Estimated by a model fitted to DFT

Pd4S(001) (P-421c)/ZrC(100) (Fm-3m) stack
functional: ML-r2SCAN+rVV10
work of interfacial separation: 3.14 J m⁻²

I-4 Zr3Te(110) on P6/mmm TiB2(10-11)
functional: ML-r2SCAN+rVV10
work of interfacial separation: 4.16 J m⁻²

Bi(0001) (R-3m)/LaAlO3(01-12) (R-3c) stack
functional: ML-r2SCAN+rVV10
remark: this method failed a lab check: work of separation
work of interfacial separation: 0.58 J m⁻²

Bi2Ir2O7(100) (Fd-3m)/ZnS(100) (F-43m) stack
functional: ML-r2SCAN+rVV10
remark: this method failed a lab check: work of separation
work of interfacial separation: 1.86 J m⁻²

Pm-3m SrMg(111) on R-3m CaGa2As2(10-14)
functional: ML-r2SCAN+rVV10
remark: this method failed a lab check: work of separation
work of interfacial separation: 1.22 J m⁻²

Ni3N(10-11) (P6322)/BaSiO3(001) (P212121) stack
functional: ML-r2SCAN+rVV10
remark: this method failed a lab check: work of separation
work of interfacial separation: 1.37 J m⁻²

P-3m1 MgCl2(0001) on Pna21 BeSiN2(100)
functional: ML-r2SCAN+rVV10
work of interfacial separation: 0.32 J m⁻²

TmTl(111) (Pm-3m)/PtCoO2(0001) (R-3m) stack
functional: ML-r2SCAN+rVV10
work of interfacial separation: 4.86 J m⁻²